Q: What does ML-r2SCAN and HSE06 give for CsSrFe3O6 (space group P21)?
A: The electronic part of the relative permittivity (εel) is 3.5.

Q: What does ML-hybrid DFT (HSE06) give for GdRbP4O12 (space group #4)?
A: The electronic part of the relative permittivity (εel) is 2.5.

Task: estimate the ML-r2SCAN and r2SCAN+rVV10 result for Ba3B2Te6 (space group #15).
Answer: electronic part of the relative permittivity (εel) 6.3

Task: estimate the ML-hybrid DFT (HSE06) result for Be6SiO8 (space group #111).
Answer: electronic part of the relative permittivity (εel) 2.8